ML estimates for known or invented materials

[ML-DFT-r2SCAN] STeY3 [P21/m], (20-3) face: work function = 3.06 eV
[ML-r2SCAN+rVV10] OSTi [P3m1], (0001) face: surface energy = 0.18 J/m2
[ML-rev-vdW-DF2] La2MnS5Y [Cmc21]: formation energy = -1.96 eV/atom
[ML-r2SCAN+rVV10] S3Sc2 [Cmc21]: mean electron effective mass = 0.80 m_e
[ML-r2SCAN+rVV10] LiS3Sb [R3m], (10-11) face: surface energy = 0.35 J/m2
[ML-r2SCAN+rVV10] Bi2Y [Pnma]: plasma frequency = 3.18 eV
[ML-HSE06 with spin–orbit coupling] InP/Ga0.25In0.75P heterostructure on a (001) In0.1875Ga0.8125As substrate (remark: this method failed a lab check): hole barrier from the first layer into the second = 0.09 eV
[ML-r2SCAN+rVV10] AuIn2LiSe2Te2 [C2]: hole mass = 0.57 m_e
[ML-r2SCAN+rVV10] GeSe monolayer/Ir (100): unrelaxed work of separation = 3.39 J/m²
[ML-r2SCAN+rVV10] As–Te–Se glass (25 at.% As, 57 at.% Te and 18 at.% Se) (remark: a learned potential made the glass): density = 5.29 g/cm³
[ML-DFT-r2SCAN] MgNbZr2C4 [Imma], Mg and Zr on each other's sites, charge: 0: energy to exchange two nearby atoms = 0.42 eV
[ML-DFT-r2SCAN] CoPt/amorphous HfO2 stack (remark: a learned potential made the glass; this method failed a lab check): effective work function = 4.81 eV
[ML-r2SCAN+rVV10 with HSE06 band edges] TbMg (100) (Pm-3m) on top of SrCN2 (01-12) (R-3m) (remark: this method failed a lab check; 4f levels left out): electron barrier = 0.73 eV
[ML-DFT-r2SCAN] AlAs (110)–NiGe interface: interface energy = 1.22 J/m²
[ML-DFT-r2SCAN] AgCdHf2 [P21/m]: shear modulus = 38.9 GPa
[ML-DFT-r2SCAN] Ge3IrLuO22Sr12 [P21/m]: electronic permittivity = 3.91
[ML-r2SCAN+rVV10] monolayer WSSe (S side down) on ZrC(100): unrelaxed work of separation = 0.54 J/m²
[ML-r2SCAN+rVV10 with HSE06 band edges] SrF2 (111) (Fm-3m) grown on MgSe (100) (Fm-3m): valence offset (film less substrate) = -5.19 eV
[ML-DFT-HSE06] AsAu2La5 [Pbam]: estimated band gap = 0.00 eV
[ML-r2SCAN+rVV10] AuGaS3Zn [Cm], T = 300 K: isotopically pure lattice thermal conductivity = 1.62 W/(m K)
[ML-r2SCAN+rVV10] Si-Zr-O-N glass (cation ratio Si:Zr = 84:16, N/(N+O) = 0.4) (remark: a learned potential made the glass): density = 3.12 g/cm³
[ML-DFT-r2SCAN] CrCs3S2Se2 [Fmm2]: phonon-limited resistivity at 300 K = 122 μΩ cm
[ML-r2SCAN+rVV10] Ag2Mg2TeO6 [C2/m]: hole mass = 1.55 m_e
[ML-r2SCAN with HSE06's shift] amorphous Al84B16 oxide (remark: a learned potential made the glass; this method failed a lab check): estimated Tauc gap = 5.85 eV
[ML-r2SCAN+rVV10 with HSE06 band edges] monolayer MoSe2 on W(110) (remark: this method failed a lab check): electron barrier = 0.80 eV
[ML-r2SCAN+rVV10] Fr2Sb2H18C13O6 [R3m]: estimated band gap = 4.10 eV
[ML-DFT-r2SCAN] Au3InMg6Rh2 [Pm]: phonon-limited resistivity at 300 K = 12.9 μΩ cm
[ML-DFT-r2SCAN] Ni4B3 [C2/c]: plasma energy in r2SCAN = 3.38 eV
[ML-r2SCAN+rVV10] Ga0.64La0.19Sn0.17Ox glass (remark: a learned potential made the glass): Young's modulus = 107 GPa
[ML-DFT-HSE06] NiZr4O4(PO4)4 [P21/c]: estimated band gap = 2.35 eV
[ML-HSE06 with spin–orbit coupling] GaSb0.5As0.5/In0.3125Al0.25Ga0.4375As0.3125Sb0.6875 heterostructure on a (110) InAs substrate (remark: this method failed a lab check): electron barrier from the first layer into the second = 0.46 eV
[an ML model of a dielectric-dependent hybrid with spin–orbit coupling] β-Al1.25In0.25Ga0.5O3/β-Al1.5Ga0.5O3 on β-Al0.5Ga1.5O3(−201) (remark: this method failed a lab check): electron barrier from the first layer into the second = 0.46 eV